Surrogate-model predictions

Formula	Space group	Case	Functional	Migration barrier [eV]
β-gallium oxide	-	molybdenum interstitial migration, 3+ charge state	ML-r2SCAN	1.46
bulk 2H-molybdenum disulfide	-	hydrogen interstitial migration, 1- charge state	ML-estimated r2SCAN	0.71
Sc2O3	Ia-3	Mn migration by the interstitial mechanism, bixbyite, charge +1	ML-estimated HSE06	1.07
nickel	-	diffusion of the Bi_{Ni}-V_{Ni} complex	ML-estimated r2SCAN	1.43
copper	-	diffusion of the N_{Cu}-V_{Cu} complex	ML-predicted r2SCAN	1.05
ordered zincblende InGaAs2	-	gold interstitial migration, 1- charge state	estimated r2SCAN	0.57
zinc oxide	-	diffusion of the Te_{O}-V_{O} complex, neutral charge state	estimated r2SCAN	2.79
aluminum nitride	-	argon interstitial migration, neutral charge state	estimated HSE06	1.08
Si	Fd-3m	vanadium migration by the interstitial mechanism, diamond-cubic, charge -1	ML-estimated r2SCAN	1.41
4H-silicon carbide	-	chromium interstitial migration, 2+ charge state	ML-r2SCAN	3.1
rutile germanium dioxide	-	carbon interstitial migration, neutral charge state	estimated HSE06	1.56
monoclinic zirconia	-	nitrogen interstitial migration, 1+ charge state	ML-r2SCAN	2.45
fluorite-type calcium fluoride	-	diffusion of the Se_{F}-V_{F} complex, 2+ charge state	ML-estimated r2SCAN	2.03